Q: What does ML-r²SCAN give for Al₂O₃ with a Cr₃Cu overlayer (remark: a learned potential made the glass)?
A: The unrelaxed work of separation is 1.62 J/m².

Q: What does ML-r²SCAN give for ScPd3Sn3 (R-3)?
A: The predicted band gap is 0.00 eV.

Task: estimate the ML-HSE06 + spin-orbit coupling result for the interface of Ge with AlAs₁₋ₓPₓ (x = 0.25), coherently strained to (001)-oriented GaAs (remark: this method failed a lab check).
Answer: hole barrier from the first layer into the second 1.32 eV

Task: estimate the ML-r²SCAN result for P solute in Pd at 600 K.
Answer: free energy of segregation to grain boundaries -1.29 eV

Task: estimate the ML-HSE result for Ir₂CuAsTe₄ (I4̄).
Answer: predicted band gap 0.06 eV

Q: What does ML-r²SCAN+rVV10 give for amorphous In50Zn37Sn13 oxide (remark: a learned potential made the glass)?
A: The density is 6.49 g/cm³.

Q: What does ML-HSE give for KIn₃Se₄ (I422)?
A: The electronic permittivity is 6.57.

Q: What does ML-r²SCAN+rVV10 give for non-crystalline Ge₀.₄₅Te₀.₃₂Se₀.₂₃ (remark: a learned potential made the glass)?
A: The density is 5.17 g/cm³.

Q: What does ML-r²SCAN with HSE06's shift give for non-crystalline Si₀.₅B₀.₂₈Al₀.₂₂O₁.₇₅ (remark: a learned potential made the glass; this method failed a lab check)?
A: The predicted Tauc gap is 7.21 eV.

Task: estimate the ML model of a learned potential result for amorphous Si88Mg12 oxynitride with 16% N.
Answer: density 2.44 g/cm³

Q: What does ML-r²SCAN+rVV10 give for the LaNbO₄(110) (C2/c)/CdS(101̄0) (P6₃mc) interface (remark: this method failed a lab check)?
A: The work of separation is 0.76 J/m².

Task: estimate the ML-HSE result for a native N interstitial (Nᵢ) in Al₃O₃N (R3̄m) (remark: further charges may be stable).
Answer: transition level above valence band (0/-1) 3.21 eV

Task: estimate the ML-r²SCAN result for Y₂SiO₄S (Pca2₁).
Answer: bulk modulus 123 GPa

Task: estimate the ML-r²SCAN result for Sr2Zr5P2N (Pbcm).
Answer: phonon-limited resistivity at 300 K 117 μΩ cm

Q: What does ML-r²SCAN, from the Fermi surface give for ScRu₂Sn₂ (Pmmn)?
A: The mean plasma frequency is 3.47 eV.

Q: What does ML-r²SCAN give for a (1 1 2)-oriented surface of Zn₂SiS₄ (I4̄2m)?
A: The surface energy is 0.50 J/m².

Task: estimate the ML-r²SCAN with HSE06 band edges result for Au on Ge's site in LaGeBO5 (P31) (in the growth that favours it most) (remark: further charges may be stable).
Answer: formation energy with Fermi level in mid gap 2.54 eV

Q: What does ML-HSEsol give for Be₇Ag₁₆CdTe₁₆ (P3̄m1)?
A: The predicted band gap is 1.08 eV.

Q: What does ML-r²SCAN give for AgZr6In5 (P2/m)?
A: The predicted band gap is 0.00 eV.

Task: estimate the ML-r²SCAN+rVV10 result for non-crystalline Nb₀.₃₉Hf₀.₃Zr₀.₂₇Ta₀.₀₄O₂.₂₁₅ (remark: a learned potential made the glass).
Answer: formation energy -3.31 eV/atom

Task: estimate the ML-r²SCAN result for LaPtCuAl2 (P4/nmm).
Answer: predicted band gap 0.00 eV

Task: estimate the ML-HSE06 + spin-orbit coupling result for In0.75Ga0.25As/GaAs0.75Sb0.25 on GaAs(110) (remark: this method failed a lab check).
Answer: hole barrier from the first layer into the second -0.07 eV

Task: estimate the ML-r²SCAN+rVV10 with HSE06 band edges result for the interface between Ir(111) and LiF(110) (rock salt structure).
Answer: electron barrier 6.54 eV

Q: What does ML-r²SCAN give for SrCu4Zn9 (I4/mcm)?
A: The formation energy is -0.17 eV per atom.

Task: estimate the ML-r²SCAN result for a (0 1 2)-oriented surface of KCuMnSe₃ (P2₁/m).
Answer: surface energy 0.27 J/m²

Task: estimate the ML-r²SCAN result for CaNiPtZn₂ (P4/nmm).
Answer: plasma frequency 4.24 eV

Q: What does ML-r²SCAN with hybrid band edges give for amorphous Al0.9Ho0.1S0.6N0.6 on InGaAs2 (remark: a learned potential made the glass; this method failed a lab check; 4f levels left out)?
A: The electron barrier is 2.16 eV.

Q: What does ML-r²SCAN give for Ca2BiBr (I41/amd)?
A: The electronic permittivity by r2SCAN is 6.86.

Task: estimate the ML-HSE result for S on the La site (S_La) in BaLaMnS₄ (C2/m) (remark: further charges may be stable).
Answer: transition level above valence band (0/-1) 0.63 eV

Q: What does ML-r²SCAN give for anti-bixbyite Mg₃P₂ (remark: without LO-TO splitting)?
A: The highest zone-center phonon is 381 cm⁻¹.

Task: estimate the ML-r²SCAN result for Ir₂MgAg₂ (P4/mbm).
Answer: predicted band gap 0.00 eV

Q: What does ML-r²SCAN give for Sm3NiAu2 (Pnma)?
A: The bulk modulus is 74 GPa.